| Crystal | Functional | Remark | Work of separation per unit area [J m-2] |
|---|---|---|---|
| Fm-3m Pt(111)/R-3c LaAlO<sub>3</sub>(01-12) stack | ML-r2SCAN+rVV10 | this method failed a lab check | 1.44 |
| I-42m Cu2CdSiTe4(001) on F-43m SiC(100) | ML-r2SCAN+rVV10 | this method failed a lab check | 2.44 |
| R-3m PdCoO<sub>2</sub>(01-15)/R3m GeTe(11-20) stack | ML-r2SCAN+rVV10 | this method failed a lab check | 1.81 |
| Cmcm TiSi<sub>2</sub>(010)/P-3m1 HfS<sub>2</sub>(0001) stack | ML-r2SCAN+rVV10 | this method failed a lab check | 1.24 |